Sr on Na's site in NaIF6 (R-3) (in the growth that favours it most) was studied in ML-r2SCAN with HSE06 band edges (remark: further charges may be stable), where its defect formation energy with EF halfway between the VBM and CBM equals 0.83 eV.
A vacant O site in orthorhombic MgZn2O3 (Imm2, #44) (at the defect's most favorable μ limit) was studied in ML-r2SCAN with HSE06 band edges (remark: further charges may be stable), where its defect formation energy with EF halfway between the VBM and CBM equals 0.96 eV.
Within ML-r2SCAN with HSE06 band edges, a Mn-on-Fe substitution in gamma-NaFeO2 (at the defect's most favorable μ limit) (remark: further charges may be stable) is found to have a defect formation energy with EF halfway between the VBM and CBM of 0.70 eV.
A Li-on-Sr substitution in monoclinic Sr2Np2O7 (P21/m, #11) was studied in an ML model of the study of a defect (r2SCAN, against HSE06's band edges) (remark: further charges may be stable), where its E_form (mid-gap Fermi level, growth conditions favoring the defect) equals 1.03 eV.
An As self-interstitial in cubic GaAs (F-43m, #216) (at the defect's most favorable μ limit) was studied in ML-r2SCAN with HSE06 band edges (remark: further charges may be stable), where its defect formation energy with EF halfway between the VBM and CBM equals 3.75 eV.
Interstitial Mn in YTaO4 (C2/c) was studied in an ML model of the study of a defect (r2SCAN, against HSE06's band edges) (remark: further charges may be stable), where its E_form (mid-gap Fermi level, growth conditions favoring the defect) equals 1.57 eV.
Within ML-r2SCAN+rVV10 with HSE06 band edges, a S self-interstitial in rhombohedral CsYCd2TeS3 (R-3m, #166) (at the defect's most favorable μ limit) (remark: further charges may be stable) is found to have a defect formation energy with EF halfway between the VBM and CBM of 1.38 eV.
Within an ML model of the study of a defect (r2SCAN, against HSE06's band edges), Se on S's site in AgBiS2 (I-42d) (remark: further charges may be stable) is found to have an E_form (mid-gap Fermi level, growth conditions favoring the defect) of 0.07 eV.
A vacant In site in tetragonal CuIn2AsTe2 (I-4m2, #119) (at the defect's most favorable μ limit) was studied in ML-r2SCAN+rVV10 with HSE06 band edges (remark: further charges may be stable), where its defect formation energy with EF halfway between the VBM and CBM equals 2.12 eV.
Within ML-r2SCAN with HSE06 band edges, a C-on-As substitution in tetragonal LiZnAs (P4/nmm, #129) (at the defect's most favorable μ limit) (remark: further charges may be stable) is found to have a defect formation energy with EF halfway between the VBM and CBM of 2.37 eV.
A Fe-on-Nd substitution in monoclinic Ba6Nd2Al4O15 (C2, #5) (at the defect's most favorable μ limit) was studied in ML-r2SCAN with HSE06 band edges (remark: further charges may be stable), where its defect formation energy with EF halfway between the VBM and CBM equals 1.20 eV.
A Tl-on-Bi substitution in monoclinic Bi2Te2O5(TeO3)2 (P21/c, #14) (at the defect's most favorable μ limit) was studied in ML-r2SCAN with HSE06 band edges (remark: further charges may be stable), where its defect formation energy with EF halfway between the VBM and CBM equals 0.52 eV.
As on Se's site in Ca2SeS (Pmmn) was studied in an ML model of the study of a defect (r2SCAN+rVV10, against HSE06's band edges) (remark: further charges may be stable), where its E_form (mid-gap Fermi level, growth conditions favoring the defect) equals 0.63 eV.
A Si-on-Ga substitution in rhombohedral CdGa4As4Se (R3m, #160) (at the defect's most favorable μ limit) was studied in ML-r2SCAN with HSE06 band edges (remark: further charges may be stable), where its defect formation energy with EF halfway between the VBM and CBM equals 0.03 eV.
Within ML-r2SCAN+rVV10 with HSE06 band edges, a Sb-on-Te substitution in cubic Cu3NbTe4 (P-43m, #215) (at the defect's most favorable μ limit) (remark: further charges may be stable) is found to have a defect formation energy with EF halfway between the VBM and CBM of 0.82 eV.
Within an ML model of the study of a defect (r2SCAN, against HSE06's band edges), interstitial F in cubic Ag3Ge5P6 (I-43m, #217) (remark: further charges may be stable) is found to have an E_form (mid-gap Fermi level, growth conditions favoring the defect) of 1.11 eV.
Within ML-r2SCAN with HSE06 band edges, La on Y's site in Y2TeO6 (P212121) (in the growth that favours it most) (remark: further charges may be stable) is found to have a defect formation energy with EF halfway between the VBM and CBM of 0.17 eV.
An O-on-S substitution in orthorhombic RbGeS2 (Pnma, #62) (at the defect's most favorable μ limit) was studied in ML-r2SCAN with HSE06 band edges (remark: further charges may be stable), where its defect formation energy with EF halfway between the VBM and CBM equals 0.52 eV.
A Si-on-Al substitution in tetragonal Zn2AlPN4 (I-4, #82) was studied in an ML model of the study of a defect (r2SCAN, against HSE06's band edges) (remark: further charges may be stable), where its E_form (mid-gap Fermi level, growth conditions favoring the defect) equals -0.05 eV.
Within ML-r2SCAN+rVV10 with HSE06 band edges, a Se self-interstitial in tetragonal Ca5PbSe6 (I-4m2, #119) (at the defect's most favorable μ limit) (remark: further charges may be stable) is found to have a defect formation energy with EF halfway between the VBM and CBM of 1.85 eV.
Within an ML model of the study of a defect (r2SCAN+rVV10, against HSE06's band edges), a vacant F site in monoclinic Mn3O4F4 (C2/c, #15) (remark: further charges may be stable) is found to have an E_form (mid-gap Fermi level, growth conditions favoring the defect) of 0.53 eV.
A vacant O site in triclinic NaV2O5 (P-1, #2) (at the defect's most favorable μ limit) was studied in ML-r2SCAN+rVV10 with HSE06 band edges (remark: further charges may be stable), where its defect formation energy with EF halfway between the VBM and CBM equals 0.85 eV.
Interstitial O in Cu7Hf(BiO3)6 (C2) (in the growth that favours it most) was studied in ML-r2SCAN with HSE06 band edges (remark: further charges may be stable), where its defect formation energy with EF halfway between the VBM and CBM equals 1.06 eV.
A vacant La site in tetragonal SrLa2MgO5 (I4/mcm, #140) (at the defect's most favorable μ limit) was studied in ML-r2SCAN with HSE06 band edges (remark: further charges may be stable), where its defect formation energy with EF halfway between the VBM and CBM equals 0.07 eV.